At the ML-r²SCAN level, amorphous zirconium-sulfur (34 at.% Zr and 66 at.% S) (remark: a learned potential made the glass) shows an ε(0) of 20.5.
At the ML-r²SCAN level, a-IGTO (In:Ga:Sn = 80:16:4) (remark: a learned potential made the glass) shows an ε(0) of 15.5.
According to ML-r²SCAN, amorphous magnesium-germanium-selenium (40 at.% Mg, 8 at.% Ge and 52 at.% Se) (remark: a learned potential made the glass) has an ε(0) of 11.4.
At the ML-r²SCAN level, a-La25.1B16.7O48.8N9.3 (remark: a learned potential made the glass) shows an ε(0) of 19.1.
At the ML-r²SCAN level, a-Al15.7P10.9Hf7.5O65.9 (remark: a learned potential made the glass) shows an ε(0) of 7.7.
At the ML-r²SCAN level, amorphous Zr40Ta30Cr16Ti14 oxide (remark: a learned potential made the glass) shows an ε(0) of 20.4.
According to ML-r²SCAN, a-SiC0.796N0.245 (ρ = 2.359 g/cm³) (remark: a learned potential made the glass) has an ε(0) of 10.9.
At the ML-r²SCAN level, a-Ta26.7Hf1.2In1.2O70.9 (remark: a learned potential made the glass) shows an ε(0) of 19.0.
At the ML-r²SCAN level, amorphous In39Sn34Bi16Mg11 oxide (remark: a learned potential made the glass) shows an ε(0) of 17.0.
According to ML-r²SCAN, a-Nb12.2Al11.9Ti7.6Ta1.3O66.9 (remark: a learned potential made the glass) has an ε(0) of 17.9.
At the ML-r²SCAN level, amorphous Zn39Ga26La20Hf15 oxide (remark: a learned potential made the glass) shows an ε(0) of 16.6.
According to ML-r²SCAN, amorphous tin-germanium-antimony-selenium (9 at.% Sn, 13 at.% Ge, 13 at.% Sb and 65 at.% Se) (remark: a learned potential made the glass) has an ε(0) of 15.8.
At the ML-r²SCAN level, amorphous gallium-germanium-selenium (22 at.% Ga, 18 at.% Ge and 60 at.% Se) (remark: a learned potential made the glass) shows an ε(0) of 11.9.
At the ML-r²SCAN level, amorphous H38N37Ta25 at 2.188 g/cm³ (remark: a learned potential made the glass) shows an ε(0) of 14.3.
At the ML-r²SCAN level, amorphous H68C13B11N8 at 1.889 g/cm³ (remark: a learned potential made the glass) shows an ε(0) of 5.15.
At the ML-r²SCAN level, amorphous indium-sulfur (9 at.% In and 91 at.% S) (remark: a learned potential made the glass) shows an ε(0) of 6.70.